Surrogate-model predictions

a C11b TaNi₂(001)/full-Heusler Co₂FeGa(100) stack was studied in estimated r2SCAN+rVV10, where its work of separation equals 4.52 J/m².
Within estimated r2SCAN+rVV10, a cubic Ba₃SnO(110)/α-SrTa₂O₆(100) stack (remark: this method failed a lab check: work of separation) is found to have a work of separation of 1.21 J/m².